According to ML-r2SCAN+U, triclinic NiCoRuO₄ [#2] (absolute temperature 300 K) has an isotope-pure lattice thermal conductivity (LTC) of 12.5 W/(m K). At the ML-r2SCAN level, cubic HfVIrAl [#216] shows an average lattice thermal conductivity κL at room temperature without isotope scattering (Boltzmann transport equation, r2SCAN) of 11.8 W/(m K). At the ML-r2SCAN level, tetragonal Li₂BaSiTe₄ [#121] (temperature: 300) shows an average lattice thermal conductivity κL at room temperature without isotope scattering (Boltzmann transport equation, r2SCAN) of 1.86 W/(m K). According to ML-r2SCAN, Cu3MgBa2BiSiTe8 [P2] has an average lattice thermal conductivity κL at room temperature without isotope scattering (Boltzmann transport equation, r2SCAN) of 0.60 W/(m K). At the ML-r2SCAN level, rhombohedral SmOF (temperature: 300) shows an average lattice thermal conductivity κL at room temperature without isotope scattering (Boltzmann transport equation, r2SCAN) of 7.7 W/(m K). According to ML-r2SCAN, tetragonal Be₂Si₉Se₂₀ [#121] (temperature: 300) has an average lattice thermal conductivity κL at room temperature without isotope scattering (Boltzmann transport equation, r2SCAN) of 1.23 W/(m K). At the ML-r2SCAN+rVV10 level, trigonal Sb₂MoO₈ [#157] (absolute temperature 300 K) shows an isotope-pure lattice thermal conductivity (LTC) of 10.7 W/(m K). At the ML-r2SCAN+rVV10 level, Ba4Au2AsP [P2/m] (temperature: 300) shows an average lattice thermal conductivity κL at room temperature without isotope scattering (Boltzmann transport equation, r2SCAN) of 1.21 W/(m K). At the ML-r2SCAN level, YPrO3 [R-3] (at 300 K) shows an isotope-pure lattice thermal conductivity (LTC) of 8.0 W/(m K). According to ML-r2SCAN, triclinic AlPuO₄ [#2] (temperature: 300) has an average lattice thermal conductivity κL at room temperature without isotope scattering (Boltzmann transport equation, r2SCAN) of 9.6 W/(m K). According to ML-r2SCAN, tetragonal Ge₂BN [#122] (absolute temperature 300 K) has an isotope-pure lattice thermal conductivity (LTC) of 57 W/(m K). At the ML-r2SCAN level, monoclinic La₂Sn₃TeO₁₂ [#15] (temperature: 300) shows an average lattice thermal conductivity κL at room temperature without isotope scattering (Boltzmann transport equation, r2SCAN) of 6.1 W/(m K). At the ML-r2SCAN+rVV10 level, Ba4TiAs4 [P-43n] (at 300 K) shows an isotope-pure lattice thermal conductivity (LTC) of 1.33 W/(m K). At the ML-r2SCAN level, monoclinic AcSnF₇ [#4] (absolute temperature 300 K) shows an isotope-pure lattice thermal conductivity (LTC) of 0.99 W/(m K). According to ML-r2SCAN+U, monoclinic Ag₂Ni₃F₈ [#12] (absolute temperature 300 K) has an isotope-pure lattice thermal conductivity (LTC) of 2.21 W/(m K). According to ML-r2SCAN, monoclinic ZnSiO₄·H₂O [#15] (absolute temperature 300 K) has an isotope-pure lattice thermal conductivity (LTC) of 3.22 W/(m K). At the ML-r2SCAN level, Ba3Si(BF4)4F6 [P1] (at 300 K) shows an isotope-pure lattice thermal conductivity (LTC) of 0.75 W/(m K). According to ML-r2SCAN, La2BiAsO6 [Cmc21] has an average lattice thermal conductivity κL at room temperature without isotope scattering (Boltzmann transport equation, r2SCAN) of 1.80 W/(m K). At the ML-r2SCAN level, monoclinic C₁₆H₁₁BrO [#7] (temperature: 300) shows an average lattice thermal conductivity κL at room temperature without isotope scattering (Boltzmann transport equation, r2SCAN) of 1.29 W/(m K). At the ML-r2SCAN+rVV10 level, monoclinic Ba₃RaAs₄O₁₄ [#4] shows an average lattice thermal conductivity κL at room temperature without isotope scattering (Boltzmann transport equation, r2SCAN) of 0.73 W/(m K). According to ML-r2SCAN+rVV10, Y2SeS2 [Immm] (at 300 K) has an isotope-pure lattice thermal conductivity (LTC) of 7.8 W/(m K). According to ML-r2SCAN+rVV10, trigonal Te₂H₅C₄N₂Cl [#145] (absolute temperature 300 K) has an isotope-pure lattice thermal conductivity (LTC) of 1.38 W/(m K). At the ML-r2SCAN+U level, AgGaO2 [R-3m] (at 300 K) shows an isotope-pure lattice thermal conductivity (LTC) of 23.9 W/(m K). At the ML-r2SCAN level, rhombohedral Mg₂B₄P₂O₁₁F₄ [#160] (absolute temperature 300 K) shows an isotope-pure lattice thermal conductivity (LTC) of 7.6 W/(m K). At the ML-r2SCAN level, SrCaTe2 [P4/mmm] (at 300 K) shows an isotope-pure lattice thermal conductivity (LTC) of 7.5 W/(m K). According to ML-r2SCAN, C12H20MgN2 [P-1] has an average lattice thermal conductivity κL at room temperature without isotope scattering (Boltzmann transport equation, r2SCAN) of 1.81 W/(m K). At the ML-r2SCAN level, tetragonal Lu₂Ge₂O₇ [#92] (absolute temperature 300 K) shows an isotope-pure lattice thermal conductivity (LTC) of 4.6 W/(m K). At the ML-r2SCAN+rVV10 level, orthorhombic KSm₂CuSe₄ [#63] (absolute temperature 300 K) shows an isotope-pure lattice thermal conductivity (LTC) of 2.07 W/(m K). At the ML-r2SCAN level, monoclinic Mg₃Ga₈As₁₀ [#6] (absolute temperature 300 K) shows an isotope-pure lattice thermal conductivity (LTC) of 12.5 W/(m K). At the ML-r2SCAN level, hexagonal LiSrLaAs₂ [#186] (temperature: 300) shows an average lattice thermal conductivity κL at room temperature without isotope scattering (Boltzmann transport equation, r2SCAN) of 3.5 W/(m K). According to ML-r2SCAN, orthorhombic CuNiSbSe₃ [#19] has an average lattice thermal conductivity κL at room temperature without isotope scattering (Boltzmann transport equation, r2SCAN) of 1.85 W/(m K). According to ML-r2SCAN, Na3VS(CS3)(S2)2 [P1] (at 300 K) has an isotope-pure lattice thermal conductivity (LTC) of 0.57 W/(m K).